A fitted model's guesses for materials that may not exist (not first-principles results).

crystal; space group; case; functional; result
Be2TeO5; Cmcm; temperature: 300; ML-r2SCAN meta-GGA; isotope-pure κph at T = 300 K, averaged over directions (BTE, r2SCAN) 13.4 W/(m K)
ordered Ge0.5Si0.5N; Pna2_1; temperature: 300; ML-r2SCAN meta-GGA; isotope-pure κph at T = 300 K, averaged over directions (BTE, r2SCAN) 57 W/(m K)
ZrTa2Cr3F18; P-1; evaluated at temperature T = 300 K; ML-r2SCAN+U; lattice thermal conductivity κ_pure of isotopically pure material 1.22 W/(m K)
CaAl2Mo3O13; Pm-3m; evaluated at temperature T = 300 K; ML-r2SCAN+U; lattice thermal conductivity κ_pure of isotopically pure material 2.38 W/(m K)
ordered In0.8Ga1.2Cu2HgS5; C222_1; temperature: 300; ML-r2SCAN meta-GGA; isotope-pure κph at T = 300 K, averaged over directions (BTE, r2SCAN) 1.21 W/(m K)
Ag2FeInS4; I-4; at 300 K; ML-r2SCAN meta-GGA; lattice thermal conductivity κ_pure of isotopically pure material 0.93 W/(m K)
Na2In(SeO4)2·2H2O; P-1; at 300 K; ML-r2SCAN meta-GGA; lattice thermal conductivity κ_pure of isotopically pure material 1.44 W/(m K)
CdGa4As4O; Cm; temperature: 300; ML-r2SCAN+rVV10; isotope-pure κph at T = 300 K, averaged over directions (BTE, r2SCAN) 8.9 W/(m K)
SrWO4; Pm-3m; -; ML-r2SCAN meta-GGA; isotope-pure κph at T = 300 K, averaged over directions (BTE, r2SCAN) 4.3 W/(m K)
CuGa3O6; P-1; evaluated at temperature T = 300 K; ML-r2SCAN meta-GGA; lattice thermal conductivity κ_pure of isotopically pure material 14.6 W/(m K)
A-type Nd2O3; -; temperature: 300; ML-r2SCAN meta-GGA; isotope-pure κph at T = 300 K, averaged over directions (BTE, r2SCAN) 5.6 W/(m K)
Al32O47; P2; evaluated at temperature T = 300 K; ML-r2SCAN meta-GGA; lattice thermal conductivity κ_pure of isotopically pure material 20.3 W/(m K)
Sr3NbCrGeO9; P-31c; evaluated at temperature T = 300 K; ML-r2SCAN+U; lattice thermal conductivity κ_pure of isotopically pure material 4.1 W/(m K)
Na25GeSb7Te3Se3; P1; evaluated at temperature T = 300 K; ML-r2SCAN meta-GGA; lattice thermal conductivity κ_pure of isotopically pure material 0.56 W/(m K)
ZnMnCr4Se8; F-43m; evaluated at temperature T = 300 K; ML-r2SCAN meta-GGA; lattice thermal conductivity κ_pure of isotopically pure material 11.8 W/(m K)
SrZn(CN2)2; C2/m; -; ML-r2SCAN meta-GGA; isotope-pure κph at T = 300 K, averaged over directions (BTE, r2SCAN) 2.75 W/(m K)